Estimated by a model fitted to DFT

| compound | space group | system | method | remark | result |
|---|---|---|---|---|---|
| wurtzite GaN | P63mc | magnesium-tellurium pair (Mg_Ga–Te_N) | ML-predicted hybrid DFT (HSE06) | - | pairing energy for Mg_Ga⁰ + Te_N⁺² + h⁺ -> (Mg_Ga–Te_N)⁺³ (positive means attraction) 1.8 eV |
| 4H-SiC | - | chlorine-fluorine pair (Cl_C–F_C) | ML-estimated hybrid DFT (HSE06) | - | pairing energy for EF at midgap (positive means attraction) 0.32 eV |
| beta-Ga2O3 | C2/m | zirconium-chromium pair (Zr_Ga–Cr_i) | ML-estimated hybrid DFT (HSE06) | shallow levels aren't counted | (+4/+3) level relative to the valence band maximum 1.01 eV |
| θ-Al2O3 | - | migration of the carbon interstitial, q = +4 | ML-DFT (r2SCAN) | - | migration barrier 1.71 eV |